Estimates for ideal, clean interfaces

Task: estimate the surrogate r²SCAN+rVV10 result for the Pnma PdGe(011)/R-3m AgScO2(01-12) interface (remark: this method failed a lab check: work of separation).
Answer: work of separation 0.9 J/m²

Q: What does surrogate r²SCAN+rVV10 give for R-3c LaAlO3(0001) on P212121 GeF2(101)?
A: The work of separation is 1.3 J/m².

Q: What does surrogate r²SCAN+rVV10 give for the P6/mmm YCo5(11-21)/P63/mmc Hf(0001) interface?
A: The work of separation is 4.45 J/m².

Task: estimate the surrogate r²SCAN+rVV10 result for the P6/mmm TaB2(10-12)/Pnnm CuSe2(101) interface.
Answer: work of separation 2.89 J/m²

Task: estimate the surrogate r²SCAN+rVV10 result for the P-3m1 Sc2C(01-11)/P4/nmm ZrSiSe(001) interface.
Answer: work of separation 1.23 J/m²

Q: What does surrogate r²SCAN+rVV10 give for R-3m B13C2(0001) on Pm-3m ScAl3(111)?
A: The work of separation is 3.51 J/m².

Task: estimate the surrogate r²SCAN+rVV10 result for the Fd-3m HfMo2(111)/Fm-3m Li2O(111) interface (remark: this method failed a lab check: work of separation).
Answer: work of separation 1.63 J/m²

Q: What does surrogate r²SCAN+rVV10 give for P-6m2 LiPd(0001) on P6/mmm YSi2(10-10)?
A: The work of separation is 2.7 J/m².

Task: estimate the surrogate r²SCAN+rVV10 result for Cmcm TaB(010) on Fd-3m LiZn(100).
Answer: work of separation 3.23 J/m²

Q: What does surrogate r²SCAN+rVV10 give for the P-6m2 NbN(10-12)/P4/nmm TaMoN(001) interface?
A: The work of separation is 2.98 J/m².

Task: estimate the surrogate r²SCAN+rVV10 result for Pm-3m YbHg(111) on F-43m ScNiBi(110) (remark: this method failed a lab check: work of separation).
Answer: work of separation 1.94 J/m²

Task: estimate the surrogate r²SCAN+rVV10 result for the Pnma Ni2Si(001)/Fm-3m Cu(110) interface.
Answer: work of separation 4.2 J/m²

Q: What does surrogate r²SCAN+rVV10 give for the Pm-3m PrMg(100)/Cmcm BaCu4S3(010) interface (remark: this method failed a lab check: work of separation)?
A: The work of separation is 1.39 J/m².

Task: estimate the surrogate r²SCAN+rVV10 result for the Fd-3m Si(110)/Pbcn AlTaO4(010) interface.
Answer: work of separation 1.06 J/m²

Task: estimate the surrogate r²SCAN+rVV10 result for the Pnnm PtGe2(110)/I4/mmm ZrAl3(001) interface.
Answer: work of separation 2.06 J/m²

Task: estimate the surrogate r²SCAN+rVV10 result for the Fd-3m PrPt2(110)/F-43m CuBr(110) interface (remark: this method failed a lab check: work of separation).
Answer: work of separation 1.64 J/m²

Task: estimate the surrogate r²SCAN+rVV10 result for Fm-3m ZrN(100) on Pm-3m LaZn(100).
Answer: work of separation 2.13 J/m²

Task: estimate the surrogate r²SCAN+rVV10 result for the Fm-3m Cu(100)/Fm-3m KCl(100) interface (remark: this method failed a lab check: work of separation).
Answer: work of separation 0.36 J/m²

Task: estimate the surrogate r²SCAN+rVV10 result for Sr(001) on LiGaO2(010) (β-NaFeO2 structure) (remark: this method failed a lab check: a work of adhesion's change between two substrates).
Answer: work of separation 1.59 J/m²

Q: What does surrogate r²SCAN+rVV10 give for Pmn21 Cu2ZnSiS4(010) on R-3m Bi2Se3(0001)?
A: The work of separation is 0.27 J/m².

Task: estimate the surrogate r²SCAN+rVV10 result for P213 CoSi(110) on Imm2 Cu2SnTe3(121).
Answer: work of separation 1.32 J/m²

Task: estimate the surrogate r²SCAN+rVV10 result for the Pm-3m TiRu(100)/I4/m Ti4O5(001) interface.
Answer: work of separation 3.48 J/m²

Task: estimate the surrogate r²SCAN+rVV10 result for the I4/mcm RbN3(100)/P-421m BaSe3(100) interface.
Answer: work of separation 0.28 J/m²

Task: estimate the surrogate r²SCAN+rVV10 result for the Fm-3m SnF3(100)/Fm-3m CaTe(100) interface.
Answer: work of separation 0.62 J/m²

Task: estimate the surrogate r²SCAN+rVV10 result for the F-43m GaP(110)/P21/c LaTaO4(100) interface.
Answer: work of separation 0.9 J/m²

Task: estimate the surrogate r²SCAN+rVV10 result for the Pm-3m CuAu3(100)/P42/nmc HfO2(001) interface (remark: this method failed a lab check: work of separation).
Answer: work of separation 0.94 J/m²

Q: What does surrogate r²SCAN+rVV10 give for the Fd-3m LuIr2(111)/P-31c Ti6O(10-10) interface?
A: The work of separation is 5.49 J/m².

Task: estimate the surrogate r²SCAN+rVV10 result for the Pmmn TaNi3(010)/F-43m BP(110) interface (remark: this method failed a lab check: work of separation).
Answer: work of separation 3.84 J/m²

Q: What does surrogate r²SCAN+rVV10 give for the P4/mmm CoPt(001)/P-3m1 MgCl2(0001) interface (remark: this method failed a lab check: work of separation)?
A: The work of separation is 0.2 J/m².

Task: estimate the surrogate r²SCAN+rVV10 result for the I-43d Y2C3(100)/Pm-3m TbZn(100) interface.
Answer: work of separation 2.83 J/m²

Task: estimate the surrogate r²SCAN+rVV10 result for the Fm-3m Co2MnSi(110)/P-3m1 CaCd2Sb2(0001) interface (remark: this method failed a lab check: work of separation).
Answer: work of separation 1.69 J/m²

Q: What does surrogate r²SCAN+rVV10 give for the Pm-3m HfRu(100)/Fm-3m ZrB12(100) interface?
A: The work of separation is 4.82 J/m².